These calculated values have been blurred a little, so none is exact.

Evaluating the migration barrier (within the (1 0 0) plane) for Ar hopping between interstitial positions in ZrO2 (P2_1/c, monoclinic, q = 0) with approximate r²SCAN gives about 2.24 eV.
This section concerns Cu hopping between interstitial positions in LiTaO3 (R3c, rhombohedral, q = +1), whose migration barrier (within the (0 0 1) plane) in approximate r²SCAN is about 0.8 eV.
Estimated migration barrier (in all three dimensions) for Ag hopping between interstitial positions in Y3Al5O12 (Ia-3d, garnet, q = +1) (approximate r²SCAN): about 0.55 eV.
When vacancy-mediated Sn diffusion on the Zn sublattice in ZnS (F-43m, zinc-blende, q = 0) is treated with approximate r²SCAN, the migration barrier (in all three dimensions) is about 1.30 eV.
With approximate HSE, the migration barrier (in all three dimensions) for Zr migration by the interstitial mechanism in GaAs (F-43m, zinc-blende, charge +2, unpaired electrons: 2) (remark: The search reached its limit of time before it had tried every likely hop, so a lower path is likelier than usual; If the spin changes on the way, to 0 unpaired electrons, the barrier in r2SCAN could be as low as 1.20 eV; If the spin changes on the way, to 0 unpaired electrons, the barrier in HSE06 could be as low as 1.32 eV) is about 1.9 eV.
The approximate r²SCAN prediction for the migration barrier (in all three dimensions) of vanadium hopping between interstitial positions in Si (Fd-3m, diamond-cubic, q = +2, unpaired electrons: 3) is 1.57 eV.
The value we adopt for the approximate HSE migration barrier (along [0 0 1]) of Ta hopping between interstitial positions in HfSiO4 (I4_1/amd, zircon-type, q = +2, unpaired electrons: 1) is about 0.75 eV.
The entry for Zr hopping between interstitial positions in Y3Al5O12 (Ia-3d, garnet, q = +4) (remark: In r2SCAN a form with the displaced host atom further from the guest, or the host further rearranged, lies up to 0.2 eV below the lowest compact form) records the approximate HSE migration barrier (in all three dimensions) as about 2.15 eV.
The approximate HSE value of the migration barrier (within the (0 0 1) plane) for Pt hopping between interstitial positions in YOF (R-3m, rhombohedral, q = +2) (remark: In r2SCAN the search met a form with two or more host atoms on other elements' sites, 2.5 eV under the path's top; The r2SCAN search in 96 sites also met a path whose top is at only about 2.0 eV) is 2.83 eV.
The approximate HSE value of the migration barrier (along [0 0 1]) for C migration by the interstitial mechanism in Si3N4 (P63/m, β-phase, charge -2) is 2.1 eV.
For reference, the approximate r²SCAN migration barrier (in all three dimensions) for Mn hopping between interstitial positions in BAs (F-43m, zinc-blende, q = 0, unpaired electrons: 3) is 2.23 eV.
The migration barrier (within the (0 0 1) plane) that approximate r²SCAN assigns to C hopping between interstitial positions in Co (P6_3/mmc, hcp) is 0.81 eV.
The approximate HSE migration barrier (along [0 1 0]) for Cu hopping between interstitial positions in Ga2O3 (C2/m, β-phase, q = +2, unpaired electrons: 1) is 0.0 eV.
